Estimates for ideal, clean interfaces

{"formula": "YbIn(111) on top of ScPt(110)", "xc": "ML-estimated r²SCAN+rVV10", "interface separation energy [J m-2]": 2.22}
{"formula": "AgMg(110) deposited on 4H-structured SiC(11−20)", "xc": "ML-estimated r²SCAN+rVV10", "remark": "this method failed its lab check", "work of interfacial separation per unit area [J m-2]": 2.02}
{"formula": "Ti2InN(10-10) on top of CaMg2Bi2(10-11)", "xc": "ML-estimated r²SCAN+rVV10", "remark": "this method failed a lab check: work of separation", "interface separation energy [J m-2]": 0.65}
{"formula": "ZnSe2(110) on top of LiI(100)", "xc": "ML-estimated r²SCAN+rVV10", "interface separation energy [J m-2]": 0.26}
{"formula": "IrSi(011) on top of BaWO4(101)", "xc": "ML-estimated r²SCAN+rVV10", "remark": "this method failed a lab check: work of separation", "interface separation energy [J m-2]": 0.8}
{"formula": "TiIr3(110) on top of TiB(001)", "xc": "ML-estimated r²SCAN+rVV10", "interface separation energy [J m-2]": 5.44}
{"formula": "TiTc(111) on top of Ba3P2O8(0001)", "xc": "ML-estimated r²SCAN+rVV10", "remark": "this method failed a lab check: work of separation", "interface separation energy [J m-2]": 0.89}
{"formula": "ZrRu(110) on top of TmIn3(110)", "xc": "ML-estimated r²SCAN+rVV10", "interface separation energy [J m-2]": 3.08}
{"formula": "FeAl6(111) on top of Ta2Ni(101)", "xc": "ML-estimated r²SCAN+rVV10", "interface separation energy [J m-2]": 4.33}
{"formula": "MnBi(10-10) on top of LiAlSi(110)", "xc": "ML-estimated r²SCAN+rVV10", "remark": "this method failed a lab check: work of separation", "interface separation energy [J m-2]": 1.38}
{"formula": "Os(0001) deposited on SrMoO4(112)", "xc": "ML-estimated r²SCAN+rVV10", "remark": "this method failed a lab check: a work of adhesion's change between two substrates", "work of interfacial separation per unit area [J m-2]": 0.9}
{"formula": "TiSi2(010) (Cmcm) on top of SrMoO4(001)", "xc": "ML-estimated r²SCAN+rVV10", "remark": "this method failed a lab check: work of separation", "interface separation energy [J m-2]": 1.14}
{"formula": "Re(0001) on top of RbTbSe2(10-14)", "xc": "ML-estimated r²SCAN+rVV10", "remark": "this method failed a lab check: work of separation", "interface separation energy [J m-2]": 1.25}
{"formula": "HfTe2(0001) on top of Al5C3N(0001)", "xc": "ML-estimated r²SCAN+rVV10", "remark": "this method failed a lab check: work of separation", "interface separation energy [J m-2]": 0.44}
{"formula": "CaCl2(010) on top of AgGaS2(101)", "xc": "ML-estimated r²SCAN+rVV10", "interface separation energy [J m-2]": 0.62}
{"formula": "B(11-20) on top of tetragonal BaTiO3(110)", "xc": "ML-estimated r²SCAN+rVV10", "interface separation energy [J m-2]": 2.01}
{"formula": "PtGe2(101) on top of WN(10-10)", "xc": "ML-estimated r²SCAN+rVV10", "interface separation energy [J m-2]": 1.38}
{"formula": "MgCu2(100) on top of HfS3(001)", "xc": "ML-estimated r²SCAN+rVV10", "remark": "this method failed a lab check: work of separation", "interface separation energy [J m-2]": 1.21}
{"formula": "Pm-3n Nb3Pt(111) on R-3m Sb2Te2Se(0001)", "xc": "ML-estimated r²SCAN+rVV10", "remark": "this method failed a lab check: work of separation", "interface separation energy [J m-2]": 2.77}
{"formula": "ScTaO4(010) on top of AlO2H(100)", "xc": "ML-estimated r²SCAN+rVV10", "interface separation energy [J m-2]": 0.56}
{"formula": "P4/nmm InBi(001) on P42/mnm Ti2N(110)", "xc": "ML-estimated r²SCAN+rVV10", "interface separation energy [J m-2]": 2.66}
{"formula": "CuAl(10-1) on top of AgCl(100)", "xc": "ML-estimated r²SCAN+rVV10", "remark": "this method failed a lab check: work of separation", "interface separation energy [J m-2]": 1.5}
{"formula": "Pmmn Cu3Al(100) on P63/mmc Be(10-11)", "xc": "ML-estimated r²SCAN+rVV10", "interface separation energy [J m-2]": 3.06}
{"formula": "Y2BiO2(103) on top of Ti5Se4(100)", "xc": "ML-estimated r²SCAN+rVV10", "interface separation energy [J m-2]": 0.64}
{"formula": "TiAl(001) on top of Ni3Se2(11-20)", "xc": "ML-estimated r²SCAN+rVV10", "interface separation energy [J m-2]": 4.27}
{"formula": "HoTl(110) on top of LuIr2(111)", "xc": "ML-estimated r²SCAN+rVV10", "interface separation energy [J m-2]": 3.47}
{"formula": "LuMg(111) on top of CaHBr(001)", "xc": "ML-estimated r²SCAN+rVV10", "remark": "this method failed a lab check: work of separation", "interface separation energy [J m-2]": 0.36}
{"formula": "hexagonal NbN(10-11) on top of ScSi(010)", "xc": "ML-estimated r²SCAN+rVV10", "interface separation energy [J m-2]": 2.58}
{"formula": "TiGa3(001) on top of Nb3Au(111)", "xc": "ML-estimated r²SCAN+rVV10", "interface separation energy [J m-2]": 3.43}
{"formula": "Y(0001) deposited on ThO2(111)", "xc": "ML-estimated r²SCAN+rVV10", "remark": "this method failed a lab check: a work of adhesion's change between two substrates", "work of interfacial separation per unit area [J m-2]": 1.37}
{"formula": "P6/mmm LaZn5(0001) on Fddd RuGa2(001)", "xc": "ML-estimated r²SCAN+rVV10", "remark": "this method failed a lab check: work of separation", "interface separation energy [J m-2]": 3.05}
{"formula": "TbTe(100) on top of Ir3Ge7(100)", "xc": "ML-estimated r²SCAN+rVV10", "interface separation energy [J m-2]": 1.48}